Machine-learning estimates, not calculations

{"compound": "3C-SiC", "system": "diffusing N interstitials in charge state -2", "method": "ML-predicted r2SCAN", "activation energy for migration [eV]": 2.12}